Rough figures, taken from calculations and perturbed at random

Crystal	Case	Theory	Charge-conserving binding energy for Sr_Hf(-2) + W_Hf(+2) → Sr_Hf–W_Hf(0) [eV]
monoclinic HfO2	first-neighbour pair formed by substitutional Sr on the Hf site and a single W atom replacing Hf	approximate HSE06	0.76